Values estimated by a neural network for possibly hypothetical materials

CuMgO₂ in C2/m
functional: ML-r2SCAN
isotope-pure κph at T = 300 K, averaged over directions (BTE, r2SCAN): 22.5 W/mK

Ba₃Tl₂Ni₃Bi₂O₁₄ in P1, temp. 300 K
functional: ML-r2SCAN+U
lattice thermal conductivity without isotope scattering: 2.15 W/mK

GeSiAs₂ in R3m
functional: ML-r2SCAN+rVV10
isotope-pure κph at T = 300 K, averaged over directions (BTE, r2SCAN): 42 W/mK

Na₂TcF₆ in P3̄m1, temp. 300 K
functional: ML-r2SCAN
lattice thermal conductivity without isotope scattering: 1.20 W/mK

Sc₂InSbO₇ in P2₁/c, temp. 300 K
functional: ML-r2SCAN
lattice thermal conductivity without isotope scattering: 3.6 W/mK

Na2AgAs in Cmcm, temperature: 300
functional: ML-r2SCAN
isotope-pure κph at T = 300 K, averaged over directions (BTE, r2SCAN): 1.53 W/mK

NbTe3Br in C2/c, temperature: 300
functional: ML-r2SCAN+rVV10
isotope-pure κph at T = 300 K, averaged over directions (BTE, r2SCAN): 1.96 W/mK

Ba₂CeHfAs₄ in Imma, temperature: 300
functional: ML-r2SCAN+rVV10
isotope-pure κph at T = 300 K, averaged over directions (BTE, r2SCAN): 4.2 W/mK

CuAu₂TaSe₄ in P3, temperature: 300
functional: ML-r2SCAN
isotope-pure κph at T = 300 K, averaged over directions (BTE, r2SCAN): 0.61 W/mK

Hg₂BeTe₃ in Cmc2₁
functional: ML-r2SCAN+rVV10
isotope-pure κph at T = 300 K, averaged over directions (BTE, r2SCAN): 0.76 W/mK

YCuZnP₂ in P3m1, temp. 300 K
functional: ML-r2SCAN
lattice thermal conductivity without isotope scattering: 5.3 W/mK

Cu₂TeSe₃ in Cc
functional: ML-r2SCAN+rVV10
isotope-pure κph at T = 300 K, averaged over directions (BTE, r2SCAN): 0.92 W/mK

Ra₂In₂O₅ in Ima2, temp. 300 K
functional: ML-r2SCAN
lattice thermal conductivity without isotope scattering: 2.43 W/mK

Na₅Cr(PO₄)₂F₂ in P3̄, temp. 300 K
functional: ML-r2SCAN+U
lattice thermal conductivity without isotope scattering: 1.41 W/mK

TlAgIn₂Te₄ in C2/c
functional: ML-r2SCAN+rVV10
isotope-pure κph at T = 300 K, averaged over directions (BTE, r2SCAN): 0.291 W/mK

LiBO₂ in I4̄2d, temperature: 300
functional: ML-r2SCAN
isotope-pure κph at T = 300 K, averaged over directions (BTE, r2SCAN): 39 W/mK

Mg₁₀V₂Ga₅As₃N₂₀ in P1̄, temperature: 300
functional: ML-r2SCAN
isotope-pure κph at T = 300 K, averaged over directions (BTE, r2SCAN): 19.9 W/mK

K₂ZrTe₃ in P2₁/c
functional: ML-r2SCAN+rVV10
isotope-pure κph at T = 300 K, averaged over directions (BTE, r2SCAN): 0.58 W/mK

SbTeSe in C2/m, temp. 300 K
functional: ML-r2SCAN+rVV10
lattice thermal conductivity without isotope scattering: 1.24 W/mK

In4SnS7 in Pc, at 300 K
functional: ML-r2SCAN+rVV10
lattice thermal conductivity without isotope scattering: 0.67 W/mK

RbAgSe₂ in P4/mbm
functional: ML-r2SCAN
isotope-pure κph at T = 300 K, averaged over directions (BTE, r2SCAN): 1.21 W/mK

Mn₉S₈ in P1, temp. 300 K
functional: ML-r2SCAN
lattice thermal conductivity without isotope scattering: 2.18 W/mK

Ta2Ir2GaSb in I-42d, at 300 K
functional: ML-r2SCAN
lattice thermal conductivity without isotope scattering: 19.9 W/mK

Cs₂CoS₁₆ in P4̄b2, temperature: 300
functional: ML-r2SCAN+rVV10
isotope-pure κph at T = 300 K, averaged over directions (BTE, r2SCAN): 0.41 W/mK

Rb3SmSb2 in Cmce
functional: ML-r2SCAN+rVV10
isotope-pure κph at T = 300 K, averaged over directions (BTE, r2SCAN): 0.46 W/mK

Bi₄O₃S₃ in Cm, temperature: 300
functional: ML-r2SCAN+rVV10
isotope-pure κph at T = 300 K, averaged over directions (BTE, r2SCAN): 1.50 W/mK

CdB2Se2S2 in C2, at 300 K
functional: ML-r2SCAN
lattice thermal conductivity without isotope scattering: 6.4 W/mK

BaSr₁₀CaTe₁₂ in C2/m, temp. 300 K
functional: ML-r2SCAN+rVV10
lattice thermal conductivity without isotope scattering: 6.2 W/mK

NiRh2GeO6 in R3, at 300 K
functional: ML-r2SCAN+U
lattice thermal conductivity without isotope scattering: 26.4 W/mK

Ag₃(CO₃)₂ in P1̄, temp. 300 K
functional: ML-r2SCAN+rVV10
lattice thermal conductivity without isotope scattering: 1.26 W/mK

CdZn4Te5 in P3m1
functional: ML-r2SCAN+rVV10
isotope-pure κph at T = 300 K, averaged over directions (BTE, r2SCAN): 6.2 W/mK

CuAl₂AsSe₂ in I4̄m2
functional: ML-r2SCAN
isotope-pure κph at T = 300 K, averaged over directions (BTE, r2SCAN): 8.9 W/mK